Estimates for ideal, clean interfaces

[ML-predicted r²SCAN+rVV10] tetragonal TiAl₃(101) grown on B2 TbMg(100): work of separation = 2.7 J/m²
[ML-predicted r²SCAN+rVV10] hexagonal GaN(0001)A grown on cubic Si(111): work of separation = 3.1 J/m²
[ML-predicted r²SCAN+rVV10] rhombohedral As(0001) grown on L12 NbIr₃(111): work of separation = 2.2 J/m²
[ML-predicted r²SCAN+rVV10] I4/mcm Ta2Si(211) on Pnma PdGe(101): work of separation = 3.1 J/m²
[ML-predicted r²SCAN+rVV10] trigonal IrGe₄(101̄1) grown on rutile IrO₂(110): work of separation = 2.2 J/m²
[ML-predicted r²SCAN+rVV10] cubic HfRu(100) grown on cubic NaBr(100) (remark: this method failed a lab check: work of separation): work of separation = 0.8 J/m²
[ML-predicted r²SCAN+rVV10] Fm-3m Co(100) on P212121 ZnO2H2(001) (remark: this method failed a lab check: work of separation): work of separation = 1.4 J/m²
[ML-predicted r²SCAN+rVV10] R3m NiS(02-21) on P63/mcm Zr5Al3C(10-10): work of separation = 3.3 J/m²
[ML-predicted r²SCAN+rVV10] R-3m PtCoO2(0001) on Fd-3m HfMo2(110): work of separation = 6.9 J/m²
[ML-predicted r²SCAN+rVV10] β′-NbRu(110) grown on hexagonal AuSn(101̄0): work of separation = 2.8 J/m²
[ML-predicted r²SCAN+rVV10] P-3m1 TiSe2(0001) on R-3m B6P(0001) (remark: this method failed a lab check: work of separation): work of separation = 1.4 J/m²
[ML-predicted r²SCAN+rVV10] hexagonal Pt₂B(0001) grown on cubic FeCo(110): work of separation = 3.7 J/m²
[ML-predicted r²SCAN+rVV10] tetragonal KAlF₄(001) grown on orthorhombic antiperovskite Ba₃GeO(010): work of separation = 0.4 J/m²
[ML-predicted r²SCAN+rVV10] cubic Cu₃Au(111) grown on CsCl-type TbZn(100): work of separation = 3 J/m²
[ML-predicted r²SCAN+rVV10] Ca(111) on RuO2(110) (rutile structure) (remark: this method has passed no lab check, and failed one on pairs that react): work of separation = 4 J/m²
[ML-predicted r²SCAN+rVV10] P63/mmc RhTe(10-10) on Cmcm ZrSi2(010): work of separation = 2.1 J/m²
[ML-predicted r²SCAN+rVV10] cubic Nb₃Ge(110) grown on cubic CuCl(110) (remark: this method failed a lab check: work of separation): work of separation = 2.6 J/m²
[ML-predicted r²SCAN+rVV10] hexagonal BaAg₅(101̄0) grown on L12 NbIr₃(100): work of separation = 2.9 J/m²
[ML-predicted r²SCAN+rVV10] cubic V₃Sb(100) grown on rhombohedral CaMgC₂O₆(101̄4) (remark: this method failed a lab check: work of separation): work of separation = 1.1 J/m²
[ML-predicted r²SCAN+rVV10] α-Ta(100) grown on orthorhombic CaCl₂(100) (remark: this method failed a lab check: work of separation): work of separation = 0.6 J/m²
[ML-predicted r²SCAN+rVV10] I4/mmm WSi2(001) on I222 Ag2BaSnSe4(001) (remark: this method failed a lab check: work of separation): work of separation = 1.2 J/m²
[ML-predicted r²SCAN+rVV10] cubic CsF(110) grown on cubic SrZrO₃(110): work of separation = 0.8 J/m²
[ML-predicted r²SCAN+rVV10] cubic RuAl(110) grown on hexagonal MoSe₂(0001) (remark: this method failed a lab check: work of separation): work of separation = 1.2 J/m²
[ML-predicted r²SCAN+rVV10] hexagonal PtSb(101̄1) grown on cubic SrTe(100) (remark: this method failed a lab check: work of separation): work of separation = 1 J/m²